Al₂Co₂Y₅ (space group Pbam, orthorhombic), one aluminum and one yttrium atom with their lattice sites swapped, charge: 0 by ML-DFT (r2SCAN) => formation energy of a close antisite pair 1.52 eV
SnIr2O6 (space group Pnnm), (001) surface by ML-r2SCAN+rVV10 => surface energy per unit area 1.77 J m⁻²
Pd₂Hf₂Sr (space group I4/mmm, tetragonal) by ML-DFT (r2SCAN) => bulk modulus 88 GPa
Al₃GaAu₂Mg₂ (space group Cm, monoclinic) by ML-DFT (r2SCAN) => rigidity modulus 41.5 GPa
glassy germanium-selenium-sulfur (27 at.% Ge, 31 at.% Se and 42 at.% S) by ML-r2SCAN+rVV10 (remark: a learned potential made the glass) => modulus of elasticity 13.0 GPa
AgZnRuF6 (space group P-31c) by ML-DFT (r2SCAN) => electron effective mass 25.9 m_e
V₄SrRb₂O₁₂ (space group P4/nbm, tetragonal) by ML-DFT (r2SCAN) => high-frequency dielectric constant ε∞ 3.07
a-SiO₂/(B,Nb)Ox/a-HfO₂ (B:Nb = 75:25 in the interlayer) by ML-DFT (r2SCAN) (remark: a learned potential made the glass; this method failed a lab check; the HfO2 is largely crystalline) => change in threshold voltage -0.137 V
a-SiO₂/(Mg,V)Ox/a-HfO₂ (Mg:V = 75:25 in the interlayer) by ML-DFT (r2SCAN) (remark: a learned potential made the glass; this method failed a lab check; the HfO2 is largely crystalline) => change in threshold voltage -0.272 V
paracelsian (barium aluminosilicate) by ML-GW (G0W0 from r2SCAN) => estimated energy gap 8.33 eV
Co2Te4O11 (space group P21/c) by ML-hybrid DFT (HSE06) => estimated energy gap 2.67 eV
monolayer SnS on HfN(100) by ML-r2SCAN+rVV10 => unrelaxed work of separation W_sep 1.93 J m⁻²
Na(110)/Al₂SiO₅(001) by ML-r2SCAN+rVV10 with HSE06 band edges => Schottky barrier Φn 2.10 eV
Tl(0001)/LaOCl(001) by ML-r2SCAN+rVV10 with HSE06 band edges => Schottky barrier Φn 1.19 eV
RhCaBa₃O₆ (space group R-3m, rhombohedral) by ML-DFT (r2SCAN) (remark: without LO-TO splitting) => highest Γ-point phonon frequency 573 cm⁻¹
glassy Si-Y-Mg-O (cation ratio Si:Y:Mg = 73:14:13) by an ML model of a learned potential => density 2.69 g/cm³
non-crystalline nickel-lanthanum-boron (44 at.% Ni, 28 at.% La and 28 at.% B) by ML-DFT (r2SCAN) (remark: a learned potential made the glass; the modulus is about 15% above a fully relaxed glass's) => modulus of elasticity 67 GPa
Mg3Cu6Ge3Pb4S19 (space group Pmn21), interstitial Co by an ML model of the study of a defect (r2SCAN, against HSE06's band edges) (remark: further charges may be stable) => energy of formation of the defect with the Fermi energy at the gap centre, in the growth limit that favours it 1.71 eV
PtThGe (space group P6₃/mmc, hexagonal) by ML-DFT (r2SCAN) => ΔEf -1.18 eV atom⁻¹
W₃N (space group P2₁2₁2, orthorhombic), (011) facet by ML-DFT (r2SCAN) => work function 4.47 eV
Fe₂MoO₆ (space group C2/m, monoclinic), nickel replacing molybdenum by ML-hybrid DFT (HSE06) (remark: further charges may be stable) => E(0/+) - E_VBM 0.76 eV
cubic ZnS(110) with a V₃Si(100) overlayer by ML-r2SCAN+rVV10 (remark: this method failed a lab check) => work of interfacial separation 2.19 J m⁻²
MgSe(100) with a CaCd₂P₂(0001) overlayer by ML-r2SCAN+rVV10 with HSE06 band edges => valence-band offset (film minus the substrate) 1.11 eV
glassy Zr₂₅.₃Bi₅.₉Nb₄Si₁.₅O₄₄.₉N₁₈.₄ by ML-DFT (r2SCAN) (remark: a learned potential made the glass) => ε(0) 27.5